Machine-learning estimates, not calculations

alpha-quartz SiO2 (space group P3221), As on O's site next to interstitial H | estimated HSE06 | binding energy (positive if they attract) (As_O(-1) + H_i(-1) → As_O–H_i(-2)): -0.47 eV
cubic yttrium sesquioxide, lanthanum-fluorine pair (La_Y–Fᵢ) | ML-estimated HSE06 | binding energy (positive if they attract) (Fermi level at the conduction band's bottom): 0.15 eV
monoclinic zirconium(IV) oxide (space group P2₁/c), copper-iron pair (Cu_Zr–Feᵢ) | surrogate HSE06 | binding energy (positive if they attract) (Cu_Zr(-3) + Fe_i(0) → Cu_Zr–Fe_i(-3)): 0.92 eV
alpha-aluminum(III) oxide, calcium-hafnium pair (Ca_Al–Hf_Al) | ML-HSE06 | binding energy (positive if they attract) (Fermi level at mid-gap): 0.72 eV
m-hafnium(IV) oxide, lanthanum-beryllium pair (La_Hf–Beᵢ) | surrogate HSE06 | binding energy (positive if they attract) (La_Hf(-1) + Be_i(0) → La_Hf–Be_i(-1)): 0.29 eV
zinc-blende GaAs (space group F-43m), B on Ga's site next to Sr on Ga's site | ML-predicted HSE06 | binding energy (positive if they attract) (between neutral defects): 0.48 eV
alpha-quartz germanium(IV) oxide, copper-yttrium pair (Cu_Ge–Y_Ge) | surrogate HSE06 | binding energy (positive if they attract) (Cu_Ge(-1) + Y_Ge(-1) → Cu_Ge–Y_Ge(-2)): 0.31 eV
4H-carborundum, vanadium dopant on a silicon site paired with a potassium interstitial defect | ML-estimated HSE06 | binding energy (positive if they attract) (between neutral defects): 2.13 eV
wurtzite aluminium nitride (space group P6₃mc), lanthanum-manganese pair (La_Al–Mnᵢ) | estimated HSE06 | binding energy (positive if they attract) (Fermi level at mid-gap): 0.39 eV
wurtzite GaN (space group P63mc), Ca on Ga's site next to interstitial K | ML-HSE06 | binding energy (positive if they attract) (Ca_Ga(0) + K_i(+1) → Ca_Ga–K_i(+1)): 0.36 eV
2H-WSe2 (space group P63/mmc), Si on W's site next to Ti on W's site | estimated HSE06 | binding energy (positive if they attract) (Si_W(-1) + Ti_W(-2) → Si_W–Ti_W(-3)): -0.71 eV
β-Ga2O3 (space group C2/m), Nb on Ga's site next to interstitial Be | estimated HSE06 | binding energy (positive if they attract) (Nb_Ga(0) + Be_i(0) → Nb_Ga–Be_i(0)): 0.34 eV
diamond-cubic germanium (space group Fd3̄m), copper-hydrogen pair (Cuᵢ–Hᵢ) | surrogate HSE06 | binding energy (positive if they attract) (Fermi level at the valence band's top): 0.1 eV
2H-tungsten(IV) sulfide (space group P6₃/mmc), phosphorus-chromium pair (P_S–Crᵢ) | ML-HSE06 | binding energy (positive if they attract) (P_S(-1) + Cr_i(+2) → P_S–Cr_i(+1)): 1.36 eV
calcium difluoride (CaF₂) (space group Fm3̄m), silicon-chromium pair (Si_Ca–Crᵢ) | surrogate HSE06 | binding energy (positive if they attract) (between neutral defects): 1.97 eV
zinc-blende indium monophosphide, beryllium-silicon pair (Be_In–Si_P) | ML-estimated HSE06 | binding energy (positive if they attract) (Fermi level at the valence band's top): 0.61 eV